compound	method	remark	electron barrier height [eV]
Mo₃Si/6H-SiC(0001̄) Schottky junction	ML-r2SCAN with HSE06 band edges	this method failed a lab check	1.22